Formula	Space group	Theory	ħω_p [eV]
LaAgAuSi2	C2/c	ML-DFT (r2SCAN)	4.24
YHf6Ru4Al	P4/mmm	ML-DFT (r2SCAN)	2.67
MgTi₅Pt₆	No. 71	ML-DFT (r2SCAN)	3.24
Ti₂Os₄SnSi	No. 13	ML-DFT (r2SCAN)	1.36
LaCoGe₄Bi₃Pt₂	No. 5	ML-DFT (r2SCAN)	2.63
CaPdIn₁₁	No. 12	ML-DFT (r2SCAN)	5.49
Sr2Au3Ge	Amm2	ML-DFT (r2SCAN)	3.56
RhFeAl₁₂	No. 38	ML-DFT (r2SCAN)	3.29
Tb₉Mg₂Zr₃ZnAg₃	No. 2	ML-DFT (r2SCAN)	1.82
LaPt₃Cu₂	No. 125	ML-DFT (r2SCAN)	3.87
Mg₂RhZn₃	No. 140	ML-DFT (r2SCAN)	4.95
GdY₁₂Co₇NiRu₂Pt	No. 119	ML-DFT (r2SCAN)	2.65